Machine-learning estimates, not calculations

Fm-3m Ni(100) on P213 PdGa(111) / ML-predicted r2SCAN+rVV10 / interface separation energy 3.41 J/m²
orthorhombic LaRh(010)/cubic ScNi2(111) / ML-predicted r2SCAN+rVV10 / interface separation energy 2.7 J/m²
Fm-3m LaSb(100) on F-43m NdPdBi(110) / ML-predicted r2SCAN+rVV10 (remark: this method failed a lab check: work of separation) / interface separation energy 1.26 J/m²
cubic FeNi3(111)/cubic BaF2(111) / ML-predicted r2SCAN+rVV10 (remark: this method failed a lab check: work of separation) / interface separation energy 0.62 J/m²
Pm-3m TmAu(110) on R-3m B6As(10-11) / ML-predicted r2SCAN+rVV10 (remark: this method failed a lab check: work of separation) / interface separation energy 2.78 J/m²
Sb(0001) on C-ended Ti3AlC(111) (antiperovskite structure) / ML-predicted r2SCAN+rVV10 (remark: this method has passed no lab check, and failed one on pairs that react) / work of interfacial separation per unit area 1.29 J/m²
Pnma PtSi(101) on Fm-3m Pt(111) / ML-predicted r2SCAN+rVV10 / interface separation energy 3.55 J/m²
cubic V3Ge(111)/trigonal AgScSe2(10-10) / ML-predicted r2SCAN+rVV10 (remark: this method failed a lab check: work of separation) / interface separation energy 2.46 J/m²
tetragonal AlGaAs2(100) [zincblende (110)]/orthorhombic LaGaO3(100) / ML-predicted r2SCAN+rVV10 / interface separation energy 2 J/m²
tetragonal TaP(001)/cubic V3Sn(100) / ML-predicted r2SCAN+rVV10 / interface separation energy 4.78 J/m²
Ta(110)/CoSi(110) stack / ML-predicted r2SCAN+rVV10 (remark: this method has passed no lab check, and failed one on pairs that react) / work of interfacial separation per unit area 4.2 J/m²
cubic HoHg(110)/hexagonal AuSn(10-11) / ML-predicted r2SCAN+rVV10 / interface separation energy 2.11 J/m²
hexagonal ThNi2(10-10)/cubic SmRh(111) / ML-predicted r2SCAN+rVV10 / interface separation energy 3.85 J/m²
rhombohedral Ba2NF(0001)/cubic AlP(111)B / ML-predicted r2SCAN+rVV10 / interface separation energy 1.57 J/m²
rhombohedral KPrS2(10-14)/tetragonal ZnSnAs2(110) / ML-predicted r2SCAN+rVV10 / interface separation energy 0.53 J/m²
cubic LaSn3(100)/cubic BaTe(100) / ML-predicted r2SCAN+rVV10 (remark: this method failed a lab check: work of separation) / interface separation energy 0.99 J/m²